Neural-network predictions for real and hypothetical materials (not simulated directly)

## CrNi3 (space group #221), (111) surface plane
ML-r2SCAN results
r²SCAN ΔE_ads(F): -1.04 eV

## LiPr4Ge4 (space group #62), (201) surface plane
an ML model of the study of adsorption in HSE06+D4 (starting from r²SCAN's structures) results
NH3 adsorption energy (HSE06+D4): -1.03 eV

## Th2Ru17 (space group #166), (0001) surface plane
ML-BEEF-vdW, on RPBE's structures results
O adsorption energy (BEEF-vdW): -1.15 eV

## Re2CoOs (space group #11), (001) surface plane
ML-RPBE results
ΔE_OH* (RPBE): -0.35 eV

## ordered Hg0.25Cd0.75Se (space group #215), (110) surface plane
an ML model of the study of adsorption in HSE06 (starting from r²SCAN+rVV10's structures) results
sulfur adsorption energy calculated with the HSE06 hybrid functional: 0.84 eV

## TlMoO3 (space group Pm-3m), (110) surface
ML-RPBE results
ΔE_OH* (RPBE): -0.24 eV

## HfTh4N4 (space group I4/m), (310) surface
ML-BEEF-vdW, on RPBE's structures results
adsorption energy ΔE_ads of CO calculated with the BEEF-vdW functional: -2.76 eV

## Sc4SnGe2 (space group #122), (110) surface plane
ML-RPBE results
RPBE adsorption energy of C: 1.82 eV

## Ti3VGeRu5 (space group P4/mmm), (112) surface
an ML model of the study of adsorption in HSE06+D4 (starting from r²SCAN's structures) results
sulfur adsorption energy E_ads at the HSE06-D4 level: -3.20 eV

## Sc2AsO (space group R-3m), (10-14) surface
ML-r2SCAN results
r²SCAN ΔE_ads(H): -0.27 eV

## ordered HgTe0.8S0.2 (space group #44), (010) surface plane
an ML model of the study of adsorption in HSE06 (starting from r²SCAN's structures) results
energy of adsorption of OH from the Heyd–Scuseria–Ernzerhof (HSE06) functional: 1.34 eV

## MgTa6CuAg4 (space group P1), (103) surface
an ML model of the study of adsorption in HSE06 (starting from r²SCAN's structures) results
nitrogen adsorption energy calculated with the HSE06 hybrid functional: -2.24 eV

## HfIn3 (space group #221), (111) surface plane
ML-r2SCAN results
r²SCAN ΔE_ads(H): -0.16 eV

## Ga4C3 (space group #166), (10-14) surface plane
ML-RPBE results
RPBE adsorption energy of Cl: -0.97 eV

## Y3Co4Si4 (space group #71), (121) surface plane
ML-RPBE results
ΔE_CO* (RPBE): -1.98 eV

## K6Y4Se3S6 (space group #13), (11-1) surface plane
an ML model of the study of adsorption in HSE06+D4 (starting from r²SCAN's structures) results
CO adsorption energy (HSE06+D4): -0.65 eV